Estimates, from a fitted model

Columns: ML-estimated energy gap [eV]; ML-estimated heat conductivity [W m⁻¹ K⁻¹]; ML-estimated volume per atom [Å³]; ML-estimated hardness [GPa]
Cd3Se4Tl2 is 1.70 0.65 27 0.75
Co0.92In0.08N3 is 2.23 9 12.5 5.9
TeS is 1.38 1.9 28 1.0
Yb2S4Hg is 2.12 1.6 24 2.3
LiCl0.95F0.05 is 9.10 2.9 16.7 0.36
RbTe2O6 is 1.37 3.1 15.0 5.4
IrAsGa is 0.70 6.5 16.7 7.2
TcAg2Br6 is 1.61 0.52 27 0.8
HoPSe is 1.04 2.4 21 4.6
RbCoS2 is 1.19 3.0 24 2.0
PbWSe4 is 1.21 1.0 26 1.3
Sn0.17Ca0.83S is 2.81 2.1 23 3.0
Yb0.0096Tm0.0864Sc0.978Y0.926O3 is 5.90 2.9 12.3 10
cubic SiC0.3Sn0.7 [F-43m] is 0.68 17 21 7.5
BaSc2(TeO3)4 is 3.78 1.2 15.9 4.4
CrLaN3 is 0.90 7.5 12.1 10